compound & symmetry & method & real part of the complex refractive index at 589 nm \\
\hline
monoclinic CsAgTiSe₃ & C2/c & ML-r2SCAN+rVV10 shifted to the HSE06 gap & 3.20 \\
rhombohedral OAsF & R3m & ML-r2SCAN+rVV10 shifted to the HSE06 gap & 1.75 \\
LiCrTiS4 & Cm & ML-r2SCAN shifted to the HSE06 gap & 3.67 \\
orthorhombic Rb₃GaSb₂ & Ibam & ML-r2SCAN+rVV10 shifted to the HSE06 gap & 3.30 \\
C4S6 & C2/c & ML-r2SCAN+rVV10 shifted to the HSE06 gap & 2.42 \\
orthorhombic Ba₃Sn₂O₇ & Cmc2₁ & ML-r2SCAN shifted to the HSE06 gap & 1.98 \\
monoclinic Sr₄CrGaAs₂O₁₂ & P2₁/m & ML-r2SCAN+U shifted to the HSE06 gap & 2.02 \\
monoclinic Sr₃Ga₂N₄ & C2/m & ML-r2SCAN shifted to the HSE06 gap & 2.53 \\
tetragonal Si₂₈H₃₂ClCuN₈S₄ & I4̄ & ML-r2SCAN+rVV10 shifted to the HSE06 gap & 2.25 \\
NiErIO6 & R-3 & ML-r2SCAN shifted to the HSE06 gap & 1.98 \\
hexagonal BaNaP & P6₃/mmc & ML-r2SCAN+rVV10 shifted to the HSE06 gap & 3.39 \\
monoclinic Pb₂V₃O₉ & Cc & ML-r2SCAN+U shifted to the HSE06 gap & 2.26 \\
monoclinic Na₂F₂IO₆ & C2/m & ML-r2SCAN shifted to the HSE06 gap & 1.77 \\
K2Sn2Se5 & C2/c & ML-r2SCAN+rVV10 shifted to the HSE06 gap & 2.99 \\
triclinic C₉H₁₀ClBrO & P1̄ & ML-r2SCAN+rVV10 shifted to the HSE06 gap & 1.80 \\
monoclinic KTlZnCl₄ & P2₁/m & ML-r2SCAN shifted to the HSE06 gap + spin-orbit coupling & 1.84 \\
trigonal SrZn₂N₂ & P3̄m1 & ML-r2SCAN shifted to the HSE06 gap & 2.80 \\
hexagonal Ca₃(VO₄)₂ & P6̄ & ML-r2SCAN shifted to the HSE06 gap & 1.97 \\
monoclinic Li₆Ca₃Cd₂PbO₁₂ & P2/m & ML-r2SCAN shifted to the HSE06 gap & 2.12 \\
monoclinic La₃AlSe₆ & P2/c & ML-r2SCAN shifted to the HSE06 gap & 2.77 \\
cubic Sr₃LaAs₃ & P2₁3 & ML-r2SCAN+rVV10 shifted to the HSE06 gap & 3.90 \\
CsCaIBr2 & I4/mcm & ML-r2SCAN+rVV10 shifted to the HSE06 gap & 1.81 \\
triclinic Na₅Ti₂Si₂O₉(NbO₄) & P1̄ & ML-r2SCAN shifted to the HSE06 gap & 1.90 \\
rhombohedral MgMn(CO₃)₂ & R3̄ & ML-r2SCAN+U shifted to the HSE06 gap & 1.71 \\